HfPRh₅ in P4/mmm, #123
functional: ML-DFT (r2SCAN)
reflectance R(λ_dip): 46.7 %

C₃Nb₂SbTi₂ in P6₃/mmc, #194
functional: ML-DFT (r2SCAN)
reflectance R(λ_dip): 40.5 %

MnYZn₄ in Cm, #8
functional: ML-DFT (r2SCAN)
reflectance R(λ_dip): 51.8 %

Al₈Ba₃Tb in R3m, #160
functional: ML-DFT (r2SCAN)
reflectance R(λ_dip): 54.9 %

LaPd3Mn4 in P4/mmm
functional: ML-DFT (r2SCAN)
reflectance R(λ_dip): 44.6 %

S₂Y in P4/nmm, #129
functional: ML-DFT (r2SCAN)
reflectance R(λ_dip): 12.7 %

Co₄SbSi₇Sr₄ in Cmcm, #63
functional: ML-DFT (r2SCAN)
reflectance R(λ_dip): 39.2 %

C₂Ca₇N₁₅P₃Zr₂₄ in P321, #150
functional: ML-DFT (r2SCAN)
reflectance R(λ_dip): 35.9 %